Estimated by a model fitted to DFT

P63/mmc Zr3Al3C5 (0001) deposited on Fm-3m Au (100) by ML-r2SCAN+rVV10 → work of interfacial separation 3.11 J m⁻²